Rough figures, taken from calculations and perturbed at random.

Approximate HSE06 hybrid DFT predicts the binding energy (neutral defects, energy released on pairing) for an O interstitial defect neighboring a P-on-Si substitution in zinc-blende Si0.5Ge0.5 (ordered alloy structure) (remark: P_Si–O_i(+1) can rearrange into a lower defect; P_Si(+1) can rearrange into a lower defect) to be 0.39 eV.
Question: For interstitial Ga neighboring a Mg-on-Ga substitution in β-gallium oxide (C2/m, monoclinic), what is the binding energy (Mg_{Ga}[-1] + Ga_{i}[+1] → (Mg_{Ga}-Ga_{i})[0], energy released on pairing) in approximate r2SCAN meta-GGA? Answer: about 0.52 eV.
The value we adopt for the approximate r2SCAN meta-GGA ΔE relative to the closest pair (lowest found, q = +1, d = 5.68 Å) of Sb on Ge's site next to Sn on Ge's site in diamond-cubic Ge (Fd-3m) is -0.09 eV.
Within approximate r2SCAN meta-GGA, the metastable double donor level (+1/+2) above Ev for a S-on-O substitution neighboring a Mg-on-Hf substitution in monoclinic hafnium oxide (P21/c, monoclinic) comes to about 2.2 eV.
For an interfacial C_Ge or C_Si defect in the Ge/Si(110) heterostructure (0.8×10¹⁴ cm⁻²), the approximate r2SCAN meta-GGA change in the band-edge discontinuities (Ge side minus Si side) is about 0.00 eV.
Note that the approximate r2SCAN+rVV10 unrelaxed work of separation W_sep for 1L germanium monosulfide supported on Pt3Sn (111) (remark: the sheet didn't stay whole) is 2.33 J/m².
In the approximate r2SCAN meta-GGA description of In in Mo at 750 K, the ΔG_seg (bulk → GB) is -0.85 eV.
In this work, the valence band offset ΔEv (positive if lower in AlAs) for the AlAs1−xPx (x = 0.1875)/aluminum arsenide heterojunction, strained to GaAs (001) at the approximate HSE06+SOC level is about 0.04 eV.
The approximate r2SCAN meta-GGA functional places the metastable triple acceptor level (-3/-2) above Ev for a Sr-on-Hf substitution neighboring an In-on-Hf substitution in monoclinic hafnium oxide at about 0.21 eV.
For Mo Σ11(332) GB + O_Mo (loose site) + S_Mo (tight site), the approximate r2SCAN meta-GGA segregation energy per point defect is about -1.66 eV.
Checked the approximate r2SCAN+rVV10 ideal work of separation (W_sep) for the molybdenum (110)–baddeleyite-structured zirconia (111) interface (remark: this method failed a lab check: a work of adhesion's change between two substrates) and got about 2.17 J/m².
Within approximate HSE06+SOC, the segregation energy relative to the bulk for B-doped a-Zr0.50Si0.50/Si contact sample 2 (dopant on Si site 2, layer 2, coordination: 1 Zr + 4 Si) comes to about -0.98 eV.
For scandium niobate (110)/rhombohedral germanium telluride (11-20), the approximate r2SCAN+rVV10 separation work is 0.5 J/m².
Within the approximate r2SCAN (Ansatz, on VASP's structure) approximation, the ΔSBH for electrons for B-doped a-Co0.50Si0.50/Si contact sample 1 (dopant on Si site 1, layer 1, coordination: 3 Co + 2 Si) takes the value 0.07 eV.
Applied to Al substituting for Ge at the interface between GaAs and the Ge(110) substrate (1.46×10¹⁴ cm⁻²), approximate r2SCAN meta-GGA gives the energy on the substitutional site in the fourth atomic layer of Ge relative to the main interface site as 0.27 eV.
The approximate r2SCAN (VASP, relaxed, spin orbit: False) value of the segregation energy relative to the bulk for substitutional Sb on Si site 2 (1 Ge and 3 Si neighbors) in layer 4 of the a-Ti0.50(Si,Ge)0.50/Si0.5Ge0.5 interface (sample 9) is -0.42 eV.
For the rhodium silicide/silicon (110) interface, with Al segregated at the interface (remark: this method failed its lab check), we find the approximate r2SCAN with HSE06 band edges φBn to be about 1.0 eV.
System: zirconium nitride (100) on AgLaOS (001) (remark: this method failed a lab check: a barrier's change between two metals on one substrate); functional: approximate r2SCAN+rVV10 with HSE06 band edges; φBp: 1.8 eV.
